Neural-network predictions for materials that may not exist:

Crystal & Space group & Method & Remark & Result \\
\hline
CaSiO$_3$ & P2$_1$/c, monoclinic & ML-hybrid DFT (HSE06) & - & electronic permittivity 2.64 \\
interface of Al$_{0.75}$Ga$_{0.25}$As with In$_{0.25}$Ga$_{0.75}$As, pseudomorphic on GaAs(001) & - & ML-HSE06+SOC & this method failed a lab check & electron barrier from the first layer into the second -0.48 eV \\
amorphous Au82Ba18 oxide & - & ML-DFT (r2SCAN) & a learned potential made the glass & static dielectric constant 13.8 \\
As$_5$S & C2, monoclinic & ML-r2SCAN+rVV10 & - & bulk modulus 23.9 GPa \\